Output of a DFT surrogate (not calculations).

With ML-r2SCAN+rVV10, we obtain for a neutral Li vacancy in Li3Cu3Mg4 [I-43d] (Li-rich) a formation enthalpy of 0.77 eV.
With ML-r2SCAN+rVV10, we obtain for ZnCd₂PbSe₂S₂ [#227] an incompressibility of 68 GPa.
Calculations on SrP₂O₆ [#146] with ML-DFT (r2SCAN) yield a heat of formation of -2.66 eV atom⁻¹.
Calculations on a-Fe₄₉Co₂₇Sr₁₇Si₇ with ML-DFT (r2SCAN) (remark: a learned potential made the glass; the modulus is about 15% above a fully relaxed glass's) yield a modulus of elasticity of 72 GPa.
Calculations on K17Be2Al6As13 [P1] with ML-r2SCAN+rVV10 yield an estimated bandgap energy of 1.49 eV.
With ML-r2SCAN with HSE06's shift, we obtain for amorphous Ge17S45P38 (remark: a learned potential made the glass; this method failed a lab check) an estimated Tauc-plot optical bandgap of 2.05 eV.
With ML-DFT (PBEsol), we obtain for Pt₂Tc₄Ta₃ [#193] a G of 104 GPa.
Calculations on MnGaN₂O₈ [#15] with ML-DD-r2SCANH with spin-orbit coupling yield an estimated bandgap energy of 4.97 eV.
Calculations on a lithium dopant on a rhodium site (Li_Rh) in KRhGeSeS₃ [#148] (under the most favorable growth conditions for the defect) with ML-r2SCAN+rVV10 with HSE06 band edges (remark: further charges may be stable) yield an E_form (EF at midgap) of 1.46 eV.
With ML-r2SCAN+rVV10 with HSE06 band edges, we obtain for 1L-SnSe₂/In(001) (remark: this method failed a lab check) a Schottky barrier height for electrons of 0.05 eV.
Calculations on BP(110) covered by YGa with ML-DFT (r2SCAN) yield an interface energy of 0.27 J m-2.
With ML-DFT (r2SCAN), we obtain for Lu₂Mg₃Zr₇Cu₂O₂₂ [#11] a heat of formation of -3.26 eV atom⁻¹.
With ML-HSE06 + spin-orbit coupling, we obtain for the CdSSe (Se content 56.25%)/InGaP (In content 62.5%) heterojunction, pseudomorphic on Hg₀.₆₈₇₅Zn₀.₃₁₂₅Se(001) (remark: this method failed a lab check) a valence-band offset (first layer minus the second layer) of -0.73 eV.
Calculations on hexagonal LiAl₂(OH)₆Cl with ML-r2SCAN+rVV10 yield a me* of 0.51 m_0.
With ML-r2SCAN+rVV10, we obtain for Cs2Pd2Se3 [C2/c] (remark: without LO-TO splitting) a highest phonon wavenumber at q = 0 (without LO–TO splitting) of 249 cm^-1.
With ML-r2SCAN+rVV10 with HSE06 band edges, we obtain for NbRu(111) on top of Ag₂ZnSiS₄(010) (remark: this method failed a lab check) a Schottky barrier height for electrons of 1.19 eV.